# Output of a DFT surrogate for known or invented materials (not first-principles results)

crystal	symmetry	case	method	remark	result
dysprosium mercury sulfide Dy4HgS2	Cmcm, orthorhombic	(0 1 1)-oriented surface	ML-r2SCAN	-	γ_surf 1.07 J m-2
CaP3NOF18	P1	N vacancy	ML-r2SCAN with HSE06 band edges	further charges may be stable	ε(+1/0) − E_v 1.11 eV
interface of KxAg1−xTaO3 (x = 0.5) with SrZrxHf1−xO3 (x = 0.5) (substrate: PrScO3(001))	-	-	an ML model of a dielectric-dependent hybrid+SOC	this method failed a lab check	VBM of K0.5Ag0.5TaO3 relative to SrZr0.5Hf0.5O3 0.65 eV
Ac9Y3Al4Te24	P-4m2	-	ML-TASK	-	estimated band gap 1.64 eV
AlGaN2(10-10) covered by Hf2Ni	-	-	ML-r2SCAN	-	γ_int -0.94 J m-2
K3AlPd2O7	P42/m	at 300 K	ML-r2SCAN	-	κ_lat without phonon-isotope scattering 5.4 W/(m·K)
crystalline Ru3BiN4 on an a-Al2O3 substrate	-	-	ML-r2SCAN	a learned potential made the glass; this method failed a lab check	effective work function 4.19 eV
lanthanum americium aluminum oxide La2AmAlO6	P6_3/mmc, hexagonal	-	ML-r2SCAN	-	shear modulus 71 GPa
GeS monolayer in contact with NbC(100)	-	-	ML-r2SCAN+rVV10 with HSE06 band edges	this method failed a lab check	n-type Schottky barrier 0.56 eV
Zr-ended SrZrO3(010) (orthorhombic perovskite type) with a Sb(0001) overlayer	-	-	ML-r2SCAN+rVV10 with HSE06 band edges	-	n-type Schottky barrier 2.88 eV
thorium zirconium oxide ThZr2O6	P-1, triclinic	-	ML-r2SCAN	without LO-TO splitting	maximum zone-center phonon frequency (no LO-TO splitting) 715 1/cm
GaNbO4	P-1	-	ML-HSE06	-	static ε_r 15.4
Zn3Cd on an a-Al2O3 substrate	-	-	ML-r2SCAN	a learned potential made the glass; this method failed a lab check	effective work function 3.79 eV
TlCrF4	C2/c	-	ML-r2SCAN	without LO-TO splitting	maximum zone-center phonon frequency (no LO-TO splitting) 592 1/cm
Sr2InTaO6	P21/c	Sr migration by the vacancy mechanism, charge: 2, path: the easiest	ML-r2SCAN+U on a learned potential's paths	-	migration energy ΔE_m 2.96 eV
intermetallic ScMg	I4_1/amd, tetragonal	-	ML-r2SCAN	-	resistivity ρ at 300 K 34.1 μΩ-cm